ML-r2SCAN meta-GGA predicts that a neutral vacant Mg site in SrMg3(CO3)4 (R32, No. 155) (Mg-rich growth conditions) has a total moment difference (final − initial) of 1.99 Bohr magnetons.

ML-r²SCAN with HSE06's shift gives a-AlOxNy (N/(N+O) = 0.62) (remark: a learned potential made the glass; this method failed a lab check) a refractive index at a wavelength of 633 nm of 1.949.

ML-r2SCAN meta-GGA predicts that FeB2TiN (P4/mmm, No. 123) (remark: probably metallic, and in good metals electrons carry most of the heat) has a minimum lattice thermal conductivity κ_min of 2.78 W m-1 K-1.

ML-r2SCAN meta-GGA predicts that MgCo5 (P-62m) has an intensity reflection coefficient at 450 nm of 64.0 %.